Cu(001)/LaOCl(001) stack / ML-r2SCAN+rVV10 with HSE06 band edges / electron Schottky barrier 1.57 eV
Cu(111) on YVO4(100) (zircon structure) / ML-r2SCAN+rVV10 with HSE06 band edges / electron Schottky barrier 0.37 eV
Pt₃Sn(111)/Li₂O(110) stack / ML-r2SCAN+rVV10 with HSE06 band edges / electron Schottky barrier 4.00 eV
Bi(0001) on Al2SiO5(101) (andalusite structure) / ML-r2SCAN+rVV10 with HSE06 band edges / electron Schottky barrier 2.72 eV
Pb(001)/BaO(110) stack / ML-r2SCAN+rVV10 with HSE06 band edges / electron Schottky barrier 0.59 eV
Co(0001)/NaTaO₃(001) stack / ML-r2SCAN+rVV10 with HSE06 band edges / electron Schottky barrier 0.28 eV
Cu3Au(111) on SiO2(101) (α-cristobalite structure) / ML-r2SCAN+rVV10 with HSE06 band edges / electron Schottky barrier 4.01 eV
Sb(0001)/Hf-ended SrHfO₃(101) stack / ML-r2SCAN+rVV10 with HSE06 band edges / electron Schottky barrier 3.44 eV
Mo(110) on CaCO3(10−14) (calcite structure) / ML-r2SCAN+rVV10 with HSE06 band edges / electron Schottky barrier 3.02 eV
In(101)/corundum-type Ga₂O₃(011̄2) stack / ML-r2SCAN+rVV10 with HSE06 band edges / electron Schottky barrier 0.91 eV
Cd(0001) on ZnWO4(010) (wolframite structure) / ML-r2SCAN+rVV10 with HSE06 band edges / electron Schottky barrier 0.45 eV
Cd(0001)/MgGa₂O₄(001) stack / ML-r2SCAN+rVV10 with HSE06 band edges / electron Schottky barrier 1.22 eV
RuAl(110)/LaInO₃(100) stack / ML-r2SCAN+rVV10 with HSE06 band edges / electron Schottky barrier 1.30 eV
Re(0001)/TiO2-ended BaTiO₃(001) stack / ML-r2SCAN+rVV10 with HSE06 band edges / electron Schottky barrier 0.08 eV
Ag(001)/Ta₃N₅(110) stack / ML-r2SCAN+rVV10 with HSE06 band edges / electron Schottky barrier 0.29 eV
TiN(001)/SrO-ended SrTiO₃(001) stack / ML-r2SCAN+rVV10 with HSE06 band edges / electron Schottky barrier 0.08 eV
AgMg(110)/rutile-type TiO₂(110) stack / ML-r2SCAN+rVV10 with HSE06 band edges / electron Schottky barrier 0.40 eV
V(110)/KCl(001) stack / ML-r2SCAN+rVV10 with HSE06 band edges / electron Schottky barrier 1.43 eV
Al3Sc(111) on ZnTiO3(0001) (ilmenite structure) / ML-r2SCAN+rVV10 with HSE06 band edges / electron Schottky barrier 1.04 eV
Pd(111)/diamond-type C(001) stack / ML-r2SCAN+rVV10 with HSE06 band edges / electron Schottky barrier 4.44 eV
Pd(001)/BAs(110) stack / ML-r2SCAN+rVV10 with HSE06 band edges / electron Schottky barrier 1.60 eV
Zn(0001)/MgAl₂O₄(001) stack / ML-r2SCAN+rVV10 with HSE06 band edges / electron Schottky barrier 3.15 eV
CuZn(110)/LaPO₄(010) stack / ML-r2SCAN+rVV10 with HSE06 band edges / electron Schottky barrier 3.58 eV
Pt(001) on CaO(110) (rock salt structure) / ML-r2SCAN+rVV10 with HSE06 band edges / electron Schottky barrier 2.71 eV